Machine-learning estimates, not calculations

At the ML-r2SCAN+rVV10 level, Fddd TiSi2(111) on P-6m2 ZrTe(11-20) shows a work per unit area to separate the interface into two free surfaces of 1.7 J m⁻². At the ML-r2SCAN+rVV10 level, Im3̄m Ra (110)/P6₃/mcm Ti₅Si₃ (101̄0) shows a work per unit area to separate the interface into two free surfaces of 1.76 J m⁻². At the ML-r2SCAN+rVV10 level, Fd-3m CoCr2O4(100) on Cmcm Sr3Sn2O7(100) shows a work per unit area to separate the interface into two free surfaces of 1.67 J m⁻². According to ML-r2SCAN+rVV10, C2/c Nb₂O₅ (100)/Ima2 Ca₂Ga₂O₅ (010) has a work per unit area to separate the interface into two free surfaces of 1.28 J m⁻². According to ML-r2SCAN+rVV10, I4/mcm CuAl2(101) on I4/mcm SrS2(100) (remark: this method failed a lab check: work of separation) has a work per unit area to separate the interface into two free surfaces of 1.79 J m⁻². According to ML-r2SCAN+rVV10, P6₃/mmc La (0001)/P6₃/mmc AuSn (101̄1) has a work per unit area to separate the interface into two free surfaces of 2.83 J m⁻². According to ML-r2SCAN+rVV10, P21/m NbSe3(001) on Fm-3m ZrN(100) has a work per unit area to separate the interface into two free surfaces of 1.55 J m⁻². According to ML-r2SCAN+rVV10, I4̄ Zr₃Te (100)/Fd3̄m Si (110) (remark: this method failed a lab check: work of separation) has a work per unit area to separate the interface into two free surfaces of 3.14 J m⁻². At the ML-r2SCAN+rVV10 level, P3₁21 IrGe₄ (101̄1)/Fm3̄m Ag (110) shows a work per unit area to separate the interface into two free surfaces of 1.68 J m⁻². At the ML-r2SCAN+rVV10 level, Ti-ended Ti₂AlC (0001) with a NiAl (110) overlayer (remark: this method has passed no lab check, and failed one on pairs that react) shows a reversible work per unit area to separate the interface into two free surfaces of 4.23 J m⁻². According to ML-r2SCAN+rVV10, R3̄m CaCN₂ (011̄2)/P4₂/mnm TiO₂ (110) has a work per unit area to separate the interface into two free surfaces of 0.74 J m⁻². According to ML-r2SCAN+rVV10, Pm-3m TbMg(100) on Pm-3m HfIr3(100) has a work per unit area to separate the interface into two free surfaces of 4.94 J m⁻². According to ML-r2SCAN+rVV10, P6₃/mmc SrIn₂P₂ (0001)/P3̄m1 La₂O₃ (011̄1) has a work per unit area to separate the interface into two free surfaces of 1.34 J m⁻². At the ML-r2SCAN+rVV10 level, I4/mcm Hf2Ge(112) on Pm-3m ThTe(111) shows a work per unit area to separate the interface into two free surfaces of 3.02 J m⁻². According to ML-r2SCAN+rVV10, P3̄m1 MgAl₂C₂ (101̄1)/Fm3̄m NaF (100) has a work per unit area to separate the interface into two free surfaces of 1.04 J m⁻². At the ML-r2SCAN+rVV10 level, P6₃/mmc Be (0001)/P4₁2₁2 TeO₂ (110) (remark: this method failed a lab check: work of separation) shows a work per unit area to separate the interface into two free surfaces of 1.54 J m⁻². According to ML-r2SCAN+rVV10, I4/mcm Hf2Ge(101) on Pnma BaCu2S2(100) (remark: this method failed a lab check: work of separation) has a work per unit area to separate the interface into two free surfaces of 2.82 J m⁻². At the ML-r2SCAN+rVV10 level, Fd-3m LaRu2(100) on Fm-3m LaH2(110) shows a work per unit area to separate the interface into two free surfaces of 2.21 J m⁻². At the ML-r2SCAN+rVV10 level, Fm3̄m Ag (111)/F4̄3m CdS (100) (remark: this method failed a lab check: work of separation) shows a work per unit area to separate the interface into two free surfaces of 0.86 J m⁻². According to ML-r2SCAN+rVV10, F4̄3m ZnTe (111)A/R3̄m La₂GeI₂ (0001) has a work per unit area to separate the interface into two free surfaces of 0.22 J m⁻². According to ML-r2SCAN+rVV10, Pm-3m HoRh(110) on Pbcn FeAl3Si2(001) has a work per unit area to separate the interface into two free surfaces of 3.1 J m⁻². At the ML-r2SCAN+rVV10 level, C54-structured TiSi₂ (001) with an Y (0001) overlayer (remark: this method has passed no lab check, and failed one on pairs that react) shows a reversible work per unit area to separate the interface into two free surfaces of 2.86 J m⁻². According to ML-r2SCAN+rVV10, R3̄m Ti₈C₅ (011̄2)/Fd3̄m ZnGa₂O₄ (100) (remark: this method failed a lab check: work of separation) has a work per unit area to separate the interface into two free surfaces of 3.63 J m⁻². According to ML-r2SCAN+rVV10, P4/mbm Hf₃Si₂ (100)/P3̄m1 La₂O₂Se (011̄1) (remark: this method failed a lab check: work of separation) has a work per unit area to separate the interface into two free surfaces of 1.47 J m⁻². According to ML-r2SCAN+rVV10, P6₃/mmc Re (0001)/R3̄m NiBr₂ (0001) (remark: this method failed a lab check: work of separation) has a work per unit area to separate the interface into two free surfaces of 0.46 J m⁻². At the ML-r2SCAN+rVV10 level, Pm-3n V3Si(110) on P42/mnm IrO2(100) shows a work per unit area to separate the interface into two free surfaces of 7.23 J m⁻². At the ML-r2SCAN+rVV10 level, P3̄m1 HfTe₂ (0001)/Pnnm PtGe₂ (110) shows a work per unit area to separate the interface into two free surfaces of 0.37 J m⁻². According to ML-r2SCAN+rVV10, P4/mmm BaNb₇O₉ (001)/F4̄3m NbFeSb (100) (remark: this method failed a lab check: work of separation) has a work per unit area to separate the interface into two free surfaces of 1.7 J m⁻². At the ML-r2SCAN+rVV10 level, P6/mmm YSi2(11-20) on Pnma BaCu2S2(100) (remark: this method failed a lab check: work of separation) shows a work per unit area to separate the interface into two free surfaces of 1.88 J m⁻². According to ML-r2SCAN+rVV10, Mo₂B (101) with a TiN (001) overlayer (remark: this method has passed no lab check, and failed one on pairs that react) has a reversible work per unit area to separate the interface into two free surfaces of 2.6 J m⁻². At the ML-r2SCAN+rVV10 level, P4/mmm BaNb4O6(001) on Pm-3m PrMg(100) shows a work per unit area to separate the interface into two free surfaces of 2.4 J m⁻². At the ML-r2SCAN+rVV10 level, P6̄2m Pt₂Ge (112̄1)/F4̄3m DyNiSb (110) (remark: this method failed a lab check: work of separation) shows a work per unit area to separate the interface into two free surfaces of 2.43 J m⁻².